Neural-network predictions for possibly hypothetical materials:

With ML-r²SCAN, we obtain for the gallium arsenide (110)–Nb2AlC interface an interfacial energy of 0.47 J m⁻².
With ML-r²SCAN, we obtain for the H-terminated diamond (100)–palladium monosilicide interface an interfacial energy of 1.41 J m⁻².
Calculations on the silicon (100)–Sc5Si3 interface, with Au segregation with ML-r²SCAN yield an interfacial energy of 0.56 J m⁻².
With ML-r²SCAN, we obtain for the aluminum phosphide (110)–beryllium interface an interfacial energy of 1.83 J m⁻².
Calculations on Ni3Sn4 on AlGaN2(0001) with ML-r²SCAN yield an interfacial energy of 1.58 J m⁻².
Calculations on the gallium arsenide (100)–Sc3In interface with ML-r²SCAN yield an interfacial energy of -1.63 J m⁻².
With ML-r²SCAN, we obtain for the indium arsenide (110)–ZrNi2Si2 interface an interfacial energy of 1.08 J m⁻².
With ML-r²SCAN, we obtain for CoGa3 on BAs(001) an interfacial energy of 0.84 J m⁻².
With ML-r²SCAN, we obtain for the gallium arsenide (110)–niobium carbide interface an interfacial energy of 0.81 J m⁻².
Calculations on Mo3Os on GaN(10-10) with ML-r²SCAN yield an interfacial energy of 2.14 J m⁻².
Calculations on ScB12 on O-terminated diamond(111) with ML-r²SCAN yield an interfacial energy of -5.78 J m⁻².
Calculations on the InGaAs2 (001)–scandium dodecaboride interface with ML-r²SCAN yield an interfacial energy of 1.54 J m⁻².
With ML-r²SCAN, we obtain for Ta2Co on AlGaN2(0001) an interfacial energy of 1.03 J m⁻².
With ML-r²SCAN, we obtain for the aluminum phosphide (110)–Ti3Ga interface an interfacial energy of 0.22 J m⁻².
With ML-r²SCAN, we obtain for the gallium nitride (0001)–bismuth interface an interfacial energy of 1.40 J m⁻².
Calculations on the cadmium telluride (001)–PtIn2 interface with ML-r²SCAN yield an interfacial energy of 0.71 J m⁻².
Calculations on the aluminum antimonide (001)–ScPt interface with ML-r²SCAN yield an interfacial energy of 0.43 J m⁻².
With ML-r²SCAN, we obtain for the O-terminated diamond (110)–YIn3 interface an interfacial energy of -1.76 J m⁻².
Calculations on Fe3Si on AlGaAs2(001) with ML-r²SCAN yield an interfacial energy of 2.14 J m⁻².
Calculations on the diamond (110)–Pd5B2 interface with ML-r²SCAN yield an interfacial energy of 4.35 J m⁻².
Calculations on the silicon (110)–CaBi2 interface, with B segregation with ML-r²SCAN yield an interfacial energy of 0.64 J m⁻².
Calculations on the indium arsenide (110)–niobium diboride interface with ML-r²SCAN yield an interfacial energy of 1.40 J m⁻².
Calculations on the gallium nitride (000-1)–HfW2 interface with ML-r²SCAN yield an interfacial energy of -0.71 J m⁻².
Calculations on FeNi on Cd2SeTe(110) with ML-r²SCAN yield an interfacial energy of 2.00 J m⁻².